Estimates for ideal, clean interfaces

BeSe(100) covered by Cs2PtCl6(100) by ML-r²SCAN+rVV10 → ideal work of separation 0.4 J/m2
B2O3(01-11) covered by β-Co(110) by ML-r²SCAN+rVV10 (remark: this method failed a lab check: work of separation) → ideal work of separation 0.5 J/m2
P63/mcm Sc5Ge3(0001) on I4/mmm Th2N2Te(101) by ML-r²SCAN+rVV10 (remark: this method failed a lab check: work of separation) → ideal work of separation 1.9 J/m2
BaZrN2(001) covered by LiAlSi(100) by ML-r²SCAN+rVV10 → ideal work of separation 2 J/m2
Cmcm BaPd(111) on I4/mcm Ni2B(101) by ML-r²SCAN+rVV10 → ideal work of separation 2.3 J/m2
Ag2SeO4(011) covered by Cu(110) by ML-r²SCAN+rVV10 (remark: this method failed a lab check: work of separation) → ideal work of separation 1.6 J/m2
Pm-3m RuAl(100) on P21/c Co2Al9(101) by ML-r²SCAN+rVV10 → ideal work of separation 5.9 J/m2
TiN(100) covered by V3B4(110) by ML-r²SCAN+rVV10 → ideal work of separation 3.8 J/m2
Mo2C(010) covered by ZrRu(100) by ML-r²SCAN+rVV10 → ideal work of separation 4.6 J/m2
Re(0001) bonded to NaCl(001) by ML-r²SCAN+rVV10 (remark: this method failed a lab check: a work of adhesion's change between two substrates) → ideal work of separation 0.4 J/m2
La2O2Se(01-11) covered by ScAlN2(010) [wurtzite (10-10)] by ML-r²SCAN+rVV10 → ideal work of separation 1.3 J/m2
CuInSe2(101) covered by TaIrTe4(001) by ML-r²SCAN+rVV10 (remark: this method failed a lab check: work of separation) → ideal work of separation 0.3 J/m2
LiTl(110) covered by Na(110) by ML-r²SCAN+rVV10 → ideal work of separation 0.8 J/m2
Na2S(110) covered by TiN(100) by ML-r²SCAN+rVV10 (remark: this method failed a lab check: work of separation) → ideal work of separation 0.5 J/m2
InSb(100) covered by V3B4(110) by ML-r²SCAN+rVV10 (remark: this method failed a lab check: work of separation) → ideal work of separation 1.8 J/m2
P6/mmm ZrB2(0001) on P-3m1 BaMg2Sb2(0001) by ML-r²SCAN+rVV10 (remark: this method failed a lab check: work of separation) → ideal work of separation 1.9 J/m2
TiGa3(001) covered by V3Sb(100) by ML-r²SCAN+rVV10 → ideal work of separation 3.2 J/m2
TiN(100) covered by MgAg(100) by ML-r²SCAN+rVV10 → ideal work of separation 1.2 J/m2
NdSe2(100) covered by InP(100) by ML-r²SCAN+rVV10 → ideal work of separation 0.9 J/m2
P42/mnm CrO2(100) on P-3m1 SrMg2N2(10-11) by ML-r²SCAN+rVV10 (remark: this method failed a lab check: work of separation) → ideal work of separation 1.7 J/m2
AgAlSe2(110) covered by Pd7Se4(110) by ML-r²SCAN+rVV10 (remark: this method failed a lab check: work of separation) → ideal work of separation 1.1 J/m2
LuS(100) covered by WC(10-10) by ML-r²SCAN+rVV10 → ideal work of separation 3.2 J/m2
In2O3(110) covered by Co2MnSn(110) by ML-r²SCAN+rVV10 (remark: this method failed a lab check: work of separation) → ideal work of separation 2 J/m2
Tm(0001) covered by Fe3Al2Si4(001) by ML-r²SCAN+rVV10 → ideal work of separation 3.8 J/m2
Cd(0001) bonded to B-terminated MgB2(10−14) by ML-r²SCAN+rVV10 (remark: this method has passed no lab check, and failed one on pairs that react) → ideal work of separation 1.2 J/m2
Li2S(110) covered by Mg2Sn(110) by ML-r²SCAN+rVV10 → ideal work of separation 0.5 J/m2
RbNdS2(10-14) covered by Cs(100) by ML-r²SCAN+rVV10 (remark: this method failed a lab check: work of separation) → ideal work of separation 0.3 J/m2
Ti3InN(111) covered by HoHg(110) by ML-r²SCAN+rVV10 → ideal work of separation 2.8 J/m2
Cd(0001) bonded to Zr-terminated SrZrO3(010) by ML-r²SCAN+rVV10 (remark: this method failed a lab check: a work of adhesion's change between two substrates) → ideal work of separation 0.7 J/m2
BaPdS2(110) covered by Nb4AlC3(0001) by ML-r²SCAN+rVV10 (remark: this method failed a lab check: work of separation) → ideal work of separation 2.6 J/m2
SrTiO3(100) covered by CoSi2(110) by ML-r²SCAN+rVV10 (remark: this method failed a lab check: work of separation) → ideal work of separation 1.2 J/m2
PtIn2(110) covered by Ti6O(0001) by ML-r²SCAN+rVV10 → ideal work of separation 3.3 J/m2